Q: What does an ML model of the study of adsorption in HSE06+D4 (starting from r2SCAN's structures) give for the (041) surface of RhBi [Cmcm]?
A: The energy change on hydrogen adsorption using the HSE06 hybrid functional with Grimme's D4 dispersion is -0.4 eV.

Task: estimate the ML-r2SCAN+U and HSE06 result for Ba$_{2}$Mn$_{4}$CrW$_{9}$O$_{42}$ [P3, No. 143].
Answer: static dielectric constant κ 12

Q: What does ML-r2SCAN+rVV10 give for cubic LiBr(100) on orthorhombic Sr$_{3}$GeO(010) (remark: this method failed a lab check)?
A: The ideal work of separation is 0.6 J m-2.

Q: What does ML-HSE06 hybrid DFT give for a (111)-oriented surface of OsAs$_{12}$O$_{20}$ [I23, No. 197] (from the bulk band edges)?
A: The VBM depth below vacuum is 5.3 eV.

Task: estimate the ML-r2SCAN meta-GGA result for Ti$_{2}$Mg [I4/mcm, No. 140].
Answer: ω$_{p}$ 2.5 eV

Task: estimate the ML-r2SCAN meta-GGA result for NaRhGeO$_{4}$ [P2$_{1}$/m, No. 11].
Answer: estimated E$_{g}$ 2.0 eV

Task: estimate the ML-HSE06 hybrid DFT result for Al on Mg's site in Mg3N2 [Ia-3] (remark: further charges may be stable).
Answer: charge-state transition level (+/0) referenced to the VBM 2.7 eV

Task: estimate the ML-r2SCAN meta-GGA result for Y$_{4}$WN$_{4}$ [P4/nmm, No. 129].
Answer: incompressibility 176 GPa

Task: estimate the ML-r2SCAN meta-GGA result for Hf$_{2}$NiSb [P2$_{1}$/m, No. 11].
Answer: ω$_{p}$ 3.2 eV

Task: estimate the ML-r2SCAN with hybrid band edges result for a-Tb$_{0.8}$Si$_{0.2}$O$_{1.16}$N$_{0.29}$ on a GaN substrate (remark: a learned potential made the glass; this method failed a lab check; 4f levels left out).
Answer: conduction-edge offset (insulator relative to the semiconductor) 1.6 eV

Q: What does ML-r2SCAN meta-GGA give for a (100)-oriented surface of ScMoO$_{4}$F [Imm2, No. 44]?
A: The VBM depth below vacuum is 8.5 eV.

Q: What does ML-r2SCAN meta-GGA give for a crystalline MoZrC$_{2}$ electrode on a-HfSiO$_{4}$ (remark: a learned potential made the glass; this method failed a lab check)?
A: The effective gate work function φ$_{m}$,eff is 4.4 eV.

Q: What does ML-HSE06 hybrid DFT give for a (010)-oriented surface of AgGaTeSe [Cc, No. 9] (from the bulk band edges)?
A: The VBM depth below vacuum is 5.6 eV.

Q: What does ML-r2SCAN+rVV10 with HSE06 band edges give for Cu$_{3}$Au(111) on top of corundum-type In$_{2}$O$_{3}$(01−12)?
A: The Φ$_{Bn}$ is 0.1 eV.

Q: What does ML-HSE06 hybrid DFT give for LiAc$_{2}$PdO$_{6}$ [P2$_{1}$/c, No. 14]?
A: The estimated E$_{g}$ is 0.0 eV.

Task: estimate the ML-r2SCAN meta-GGA result for Cu[B(OH)4]Cl [P4/n] (remark: without LO-TO splitting).
Answer: maximum zone-center phonon frequency (no LO-TO splitting) 3565 cm-1

Task: estimate the ML-HSE06 hybrid DFT result for ZrV2SnO9 [R3].
Answer: estimated E$_{g}$ 4.5 eV

Q: What does ML-r2SCAN+rVV10 give for the (110) surface of Cs4Sr3YbI8F4 [I4/mmm] (from the bulk band edges)?
A: The VBM depth below vacuum is 2.9 eV.

Q: What does ML-r2SCAN meta-GGA give for amorphous Ca70Mg30 oxynitride with 16% N (remark: a learned potential made the glass)?
A: The DC dielectric constant is 14.

Task: estimate the ML-r2SCAN meta-GGA result for SrCaNi$_{2}$Ge$_{2}$ [I-4, No. 82].
Answer: electrical resistivity at 300 K 41 μΩ-cm

Q: What does ML-HSE06 hybrid DFT give for Zn$_{4}$IrPdPt [Cmmm, No. 65]?
A: The estimated E$_{g}$ is 0.0 eV.

Task: estimate the ML-r2SCAN+rVV10 result for ZnInGaSe$_{4}$ [I-4, No. 82] (remark: without LO-TO splitting).
Answer: maximum zone-center phonon frequency (no LO-TO splitting) 250 cm-1

Q: What does ML-r2SCAN+rVV10 give for the Al(100)/WSSe monolayer (Se side down) contact?
A: The unrelaxed interfacial cleavage energy is 0.4 J m-2.

Q: What does ML-r2SCAN+rVV10 give for BiMgGaSe$_{4}$ [P4/nnc, No. 126]?
A: The estimated E$_{g}$ is 1.3 eV.

Task: estimate the ML-r2SCAN meta-GGA result for a NbS/Cd$_{2}$SeTe(110) Schottky contact.
Answer: interface energy E$_{int}$ 0.1 J m-2

Q: What does ML-r2SCAN meta-GGA give for MgMnIn$_{4}$S$_{8}$ [R3m, No. 160] (remark: without LO-TO splitting)?
A: The maximum zone-center phonon frequency (no LO-TO splitting) is 366 cm-1.

Q: What does ML-r2SCAN+rVV10 give for a single scandium impurity atom in bismuth [R-3m, No. 166]?
A: The solution energy relative to the elemental solute is -0.1 eV.

Q: What does ML-HSE06 hybrid DFT give for a (10-14)-oriented surface of Cs$_{4}$BaV$_{6}$O$_{18}$ [R3c, No. 161] (from the bulk band edges)?
A: The VBM depth below vacuum is 7.7 eV.

Task: estimate the ML-r2SCAN meta-GGA result for Tl2CuF8 [C2/m].
Answer: m$_{e}$* 0.5 m_0

Task: estimate the ML-r2SCAN with HSE06 band edges result for interstitial Co in BeCN2 [I-4m2] (in the growth that favours it most) (remark: further charges may be stable).
Answer: formation energy ΔE$_{f}$ with the Fermi level at the center of the bandgap 3.8 eV

Task: estimate the ML-r2SCANh result for PtGa$_{8}$O$_{8}$ [Fm-3m, No. 225].
Answer: static dielectric constant κ 12

Task: estimate the ML-r2SCAN meta-GGA result for a single tin impurity atom in zinc [I4/mmm, No. 139].
Answer: solution energy relative to the elemental solute 0.8 eV